Surrogate-model predictions

Formula & Functional & Remark & Result \\
\hline
tetragonal NbAs (103)/rhombohedral Ti$_5$Al$_2$C$_3$ (0001) interface & ML-r²SCAN+rVV10 & - & work of interfacial separation 3.72 J/m^2 \\
P63/mmc Ru(0001) on P-3m1 Ta2C(01-11) & ML-r²SCAN+rVV10 & - & work of interfacial separation 4.91 J/m^2 \\
W (110)/W$_2$C (111) & ML-r²SCAN+rVV10 & this method has passed no lab check, and failed one on pairs that react & work of separation (WoS) 4.83 J/m^2 \\
hexagonal NbSe$_2$ (0001)/rhombohedral SrSn$_2$As$_2$ (0001) interface & ML-r²SCAN+rVV10 & - & work of interfacial separation 0.45 J/m^2 \\
P4/mmm NbIr(100) on I4/mcm Mo5Si3(110) & ML-r²SCAN+rVV10 & - & work of interfacial separation 4.83 J/m^2 \\
Ni(111) on SrO(001) (rock salt structure) & ML-r²SCAN+rVV10 & this method failed a lab check: a work of adhesion's change between two substrates & work of separation (WoS) 1.13 J/m^2 \\
I4/mcm Hf2Si(101) on Fm-3m CaSe(100) & ML-r²SCAN+rVV10 & this method failed a lab check: work of separation & work of interfacial separation 1.23 J/m^2 \\
tetragonal Ir$_3$Si (101)/rhombohedral AlF$_3$ (01$\bar{1}$2) interface & ML-r²SCAN+rVV10 & this method failed a lab check: work of separation & work of interfacial separation 0.4 J/m^2 \\
Pnnm InS(010) on F-43m GaN(110) & ML-r²SCAN+rVV10 & - & work of interfacial separation 1.83 J/m^2 \\
orthorhombic HfSi (110)/scheelite CaWO$_4$ (001) interface & ML-r²SCAN+rVV10 & this method failed a lab check: work of separation & work of interfacial separation 0.77 J/m^2 \\
hexagonal BaAgP (0001)/monoclinic LaNbO$_4$ (22$\bar{1}$) interface & ML-r²SCAN+rVV10 & - & work of interfacial separation 0.64 J/m^2 \\
orthorhombic SrGa$_2$Te$_4$ (110)/CaFe2O4-type SrY$_2$O$_4$ (100) interface & ML-r²SCAN+rVV10 & - & work of interfacial separation 1.09 J/m^2 \\
cubic PbS (100)/orthorhombic CaSO$_4$ (010) interface & ML-r²SCAN+rVV10 & - & work of interfacial separation 0.25 J/m^2 \\
cubic TmMg (100)/orthorhombic CoAsS (100) interface & ML-r²SCAN+rVV10 & this method failed a lab check: work of separation & work of interfacial separation 3.03 J/m^2 \\
Pbcn V2C(111) on I4/mmm Ca4Sb2O(001) & ML-r²SCAN+rVV10 & this method failed a lab check: work of separation & work of interfacial separation 1.52 J/m^2 \\
Cmcm Ta3N5(001) on R-3m RbDyO2(10-14) & ML-r²SCAN+rVV10 & - & work of interfacial separation 1.54 J/m^2 \\
Im-3m Nb(110) on Im-3m Mo(111) & ML-r²SCAN+rVV10 & - & work of interfacial separation 4.44 J/m^2 \\
monoclinic HfS$_3$ (001)/rhombohedral MgPdF$_6$ (11$\bar{2}$0) interface & ML-r²SCAN+rVV10 & - & work of interfacial separation 0.32 J/m^2 \\
orthorhombic Ti$_3$B$_4$ (001)/rhombohedral IrF$_3$ (01$\bar{1}$2) interface & ML-r²SCAN+rVV10 & this method failed a lab check: work of separation & work of interfacial separation 3.38 J/m^2 \\
P4/mmm TaRu(101) on Pnma TiB(101) & ML-r²SCAN+rVV10 & - & work of interfacial separation 4.77 J/m^2 \\
tetragonal Ta$_2$B (101)/hexagonal NbN (10$\bar{1}$0) interface & ML-r²SCAN+rVV10 & - & work of interfacial separation 3.97 J/m^2 \\
hexagonal AlB$_2$ (10$\bar{1}$1)/tetragonal Sr$_2$TiO$_4$ (001) interface & ML-r²SCAN+rVV10 & this method failed a lab check: work of separation & work of interfacial separation 1.12 J/m^2 \\
hexagonal Zr (0001)/β-Mo$_2$N (101) interface & ML-r²SCAN+rVV10 & - & work of interfacial separation 4.51 J/m^2 \\
cubic Laves phase HfMo$_2$ (111)/cubic BaO (100) interface & ML-r²SCAN+rVV10 & this method failed a lab check: work of separation & work of interfacial separation 1.89 J/m^2 \\